These calculated values have been blurred a little, so none is exact.

According to approximate HSE06, the transition level below conduction band (-1/-3) for the O_{As}–Ga_{As} center in zinc-blende GaAs (F-43m) (remark: the host may rearrange around Ga_As–O_As(-3); at or just beyond a band edge in HSE06) equals about 0.22 eV.
The approximate HSE06 number for the segregation energy (from the interior of GaSb) of substitutional P on the Sb site at the InAs/GaSb(001) interface (1.33·10¹⁴ at./cm²) is -0.12 eV.
Next is H_i at the In0.5Ga0.5P/GaAs(001) heterointerface (1.56·10¹⁴ at./cm²), where approximate HSE06 puts the partition energy (inside In0.5Ga0.5P less inside GaAs) at about -0.32 eV.
Using approximate r²SCAN, we find that the migration barrier (along [0 0 1]) for Sb migration by the interstitial mechanism in HfZrO4 (Pc, ordered ferroelectric, charge -1) (remark: In r2SCAN a form with the displaced host atom further from the guest, or the host further rearranged, lies up to 0.4 eV below the lowest compact form) is about 1.4 eV.
We consider single-layer BiOI supported on Re(0001) (remark: this method failed a lab check: a barrier's change between two contacts, against spectra), for which the approximate r2SCAN+rVV10 with HSE06 band edges hole barrier is 2.24 eV.
With exchange and correlation described by approximate r²SCAN, the free energy of segregation to grain boundaries for the Pd(Sr) alloy at 400 K is -1.01 eV.
System: Te_Ge or Te_Si at the Si0.5Ge0.5/Ge(001) heterointerface (1.55·10¹⁴ at./cm²) (remark: the alloy is an ordered stand-in); functional: approximate r²SCAN; segregation energy (from the interior of Ge): about -0.14 eV.
When Li as an interstitial at the interface of Si0.75Ge0.25 on Si(110) (1.19×10¹⁴ per cm²) (remark: the alloy is an ordered stand-in) is treated with approximate r²SCAN, the segregation energy (from the interior of Si0.75Ge0.25) is 0.02 eV.
Turning to Al in place of Ge or Si at the interface of Ge on Si(110) (1.59×10¹⁴ per cm²), the approximate r²SCAN segregation energy (from the interior of Si) amounts to -0.56 eV.
When the F_{C}–B_{C} center in 4H-SiC is treated with approximate HSE06, the metastable transition level above valence band (+2/+1) is about 1.5 eV.
The short answer is that the approximate r2SCAN+rVV10 work of separation for Pb(001) on Ti2N(111) is 1.09 J/m².
The short answer is that the approximate HSE06 shift of the band offsets (GaAs less Ge) for interstitial oxygen at the interface of GaAs grown on (001)-oriented germanium (1.55·10¹⁴ at./cm²) (remark: a nearly equal site gives another shift) is 0.05 eV.
The approximate HSE06 prediction for the binding energy (positive if they attract) (between neutral defects) of the Zr_{Ga}–Sn_{Ga} center in β-Ga2O3 (C2/m) is about -0.40 eV.
We consider the Si–vacancy pair moving on the Cu sublattice in fcc Cu, for which the approximate r²SCAN solute-vacancy binding energy (positive if they attract) is about 0.16 eV.
Result for Si on Hf's site next to Zr on Hf's site in HfO2 (Pca21), approximate HSE06 level, binding energy (positive if they attract) (between neutral defects): 0.6 eV.
